Estimates from a network trained on simulations for real and hypothetical materials

Within ML-r2SCAN, La2Y2O (lanthanum yttrium oxide) (space group No. 63) is found to have a predicted band gap of 0.00 eV.
Within ML-r²SCAN+rVV10 with HSE06 band edges, monolayer PtSe2 on Zn(0001) (remark: this method failed a lab check) is found to have an electron barrier of 0.61 eV.
A (100) slab of BaPtGe (barium platinum germanide) (space group No. 198) was studied in ML-r²SCAN+rVV10, where its surface energy equals 1.11 J/m².
Within ML-HSE06, K2BiNbO6 (potassium bismuth niobium oxide) (space group No. 38) is found to have a predicted band gap of 1.94 eV.
Within ML-HSE06, on the structure from r²SCAN+U, Ge3O16Pt3Zn4 (space group No. 10) is found to have an electronic permittivity of 4.67.
Ti on Al's site in La3AlO6 (space group Cmc21) was studied in ML-r²SCAN with HSE06 band edges (remark: further charges may be stable), where its transition level above valence band (+1/0) equals 4.35 eV.
Within ML-r2SCAN, a dilute solid solution of copper in iridium (space group No. 225) is found to have a heat of solution from its element of 0.48 eV.
Within ML-r2SCAN, Sr2BiV3O11 (strontium bismuth vanadium oxide) (space group No. 15) is found to have a mean electron effective mass of 4.0 electron masses.